P6/mmm LaGa2(10-12) on R-3m CaGa2As2(11-20) | ML-r²SCAN+rVV10 with HSE06 band edges (remark: this method failed a lab check) | electron barrier: 0.75 eV
TiPt3In2 [P4/mmm] | ML-r2SCAN | plasma frequency: 4.78 eV